Surrogate-model predictions for possibly hypothetical materials:

| formula | symmetry | theory | mean sound speed [km/s] |
|---|---|---|---|
| Rb2BeCl4 | Pnma | ML-r2SCAN+rVV10 | 2.00 |
| tetragonal In4PdY5 | P4/mmm | ML-r²SCAN | 2.30 |
| triclinic Fe7Cu2S18 | P-1 | ML-r2SCAN+U | 4.89 |
| orthorhombic Ir2K6O7 | Pmmn | ML-r2SCAN+U | 2.17 |
| monoclinic Sn3Ca4Ge4 | C2/m | ML-r²SCAN | 2.47 |
| Sr9Hf3AlIr8O33 | Immm | ML-r²SCAN | 3.62 |
| monoclinic SrSe2F10 | C2/c | ML-r2SCAN+rVV10 | 2.11 |
| orthorhombic Rh4ThB4 | Pmm2 | ML-r²SCAN | 3.31 |